Ag(001) in contact with RuO2(100) by ML-r2SCAN+rVV10 (remark: this method failed a lab check) → work of separation 1.30 J/m²
Pd(001) in contact with Ta-terminated Ta2N(10−11) by ML-r2SCAN+rVV10 (remark: this method failed a lab check) → work of separation 5.42 J/m²
Y(0001) in contact with V-terminated VB2(0001) by ML-r2SCAN+rVV10 (remark: this method failed a lab check) → work of separation 3.43 J/m²
V(110) in contact with Sc2O3(110) by ML-r2SCAN+rVV10 (remark: this method failed a lab check) → work of separation 2.01 J/m²
Cu3Au(111) on MgF2(110) (rutile structure) by ML-r2SCAN+rVV10 (remark: this method failed a lab check) → work of separation 0.54 J/m²
Ir(001) in contact with Zr-terminated ZrB2(0001) by ML-r2SCAN+rVV10 (remark: this method failed a lab check) → work of separation 6.38 J/m²
Tl(0001) in contact with LiCl(110) by ML-r2SCAN+rVV10 (remark: this method failed a lab check) → work of separation 0.28 J/m²
Ir(001) in contact with LaPO4(010) by ML-r2SCAN+rVV10 (remark: this method failed a lab check) → work of separation 0.83 J/m²
Mg(0001) in contact with ZnWO4(010) by ML-r2SCAN+rVV10 (remark: this method failed a lab check) → work of separation 1.01 J/m²
Ta(110) in contact with Zr-terminated CaZrO3(010) by ML-r2SCAN+rVV10 (remark: this method failed a lab check) → work of separation 2.16 J/m²
Sn(100) in contact with B-terminated HfB2(0001) by ML-r2SCAN+rVV10 (remark: this method failed a lab check) → work of separation 2.28 J/m²
Ga(010) on Pt-ended PtCoO2(0001) (delafossite structure) by ML-r2SCAN+rVV10 (remark: this method failed a lab check) → work of separation 4.77 J/m²
TiAl(101) on Nb2O5(111) (B-type pentoxide structure) by ML-r2SCAN+rVV10 (remark: this method failed a lab check) → work of separation 2.19 J/m²
Cu(001) in contact with Ta-terminated Ta2AlC(0001) by ML-r2SCAN+rVV10 (remark: this method failed a lab check) → work of separation 4.46 J/m²
Ni(001) on Li2O(110) (antifluorite structure) by ML-r2SCAN+rVV10 (remark: this method failed a lab check) → work of separation 1.53 J/m²
Ag(001) on Si-ended RuSi(111) (caesium chloride structure) by ML-r2SCAN+rVV10 (remark: this method failed a lab check) → work of separation 2.21 J/m²
Pb(001) on MoB2(01−12) (rhombohedral MoB2 structure) by ML-r2SCAN+rVV10 (remark: this method failed a lab check) → work of separation 1.91 J/m²
In(101) in contact with Pd2Si(0001) by ML-r2SCAN+rVV10 (remark: this method failed a lab check) → work of separation 2.07 J/m²
Bi(0001) in contact with tetragonal zirconia-structured ZrO2(101) by ML-r2SCAN+rVV10 (remark: this method failed a lab check) → work of separation 0.34 J/m²
Ir(111) in contact with ReB2(11−20) by ML-r2SCAN+rVV10 (remark: this method failed a lab check) → work of separation 5.39 J/m²
Rh(001) in contact with Sr-terminated SrMoO3(001) by ML-r2SCAN+rVV10 (remark: this method failed a lab check) → work of separation 1.80 J/m²
Rh(111) in contact with WO3(−101) by ML-r2SCAN+rVV10 (remark: this method failed a lab check) → work of separation 0.73 J/m²
TiAl(101) in contact with TiSi(110) by ML-r2SCAN+rVV10 (remark: this method failed a lab check) → work of separation 3.00 J/m²
Fe(110) on V2C(110) (ζ-Fe2N structure) by ML-r2SCAN+rVV10 (remark: this method failed a lab check) → work of separation 4.29 J/m²
Pt(111) on Mo2C(101) (ζ-Fe2N structure) by ML-r2SCAN+rVV10 (remark: this method failed a lab check) → work of separation 4.23 J/m²
Pt3Sn(111) on Al-ended Nb2AlC(0001) (211 MAX structure) by ML-r2SCAN+rVV10 (remark: this method failed a lab check) → work of separation 3.88 J/m²
CuZn(110) in contact with α-cristobalite-structured SiO2(111) by ML-r2SCAN+rVV10 (remark: this method failed a lab check) → work of separation 0.57 J/m²
Mg(0001) in contact with C-terminated WC(0001) by ML-r2SCAN+rVV10 (remark: this method failed a lab check) → work of separation 4.44 J/m²
Ag(001) on W2C(101) (ζ-Fe2N structure) by ML-r2SCAN+rVV10 (remark: this method failed a lab check) → work of separation 2.55 J/m²
CuAu(101) in contact with Ti-terminated Ti5Si3(0001) by ML-r2SCAN+rVV10 (remark: this method failed a lab check) → work of separation 3.16 J/m²
Zn(0001) in contact with SnO2(110) by ML-r2SCAN+rVV10 (remark: this method failed a lab check) → work of separation 1.12 J/m²
Na(110) in contact with WO3(001) by ML-r2SCAN+rVV10 (remark: this method failed a lab check) → work of separation 1.91 J/m²